{"formula": "SnCdCu2SeS3", "sg": "Cm, monoclinic", "xc": "ML-DFT-r2SCAN", "⟨ħω_LO⟩ [meV]": 28.5}
{"formula": "N2HfSi", "sg": "Fm-3m, cubic", "xc": "ML-DFT-r2SCAN", "⟨ħω_LO⟩ [meV]": 66.9}
{"formula": "VLaNaRbO5", "sg": "P4/nmm, tetragonal", "xc": "ML-DFT-r2SCAN", "⟨ħω_LO⟩ [meV]": 47.5}
{"formula": "CoCuPtO4", "sg": "P63/mmc", "xc": "ML-DFT-r2SCAN", "⟨ħω_LO⟩ [meV]": 53.0}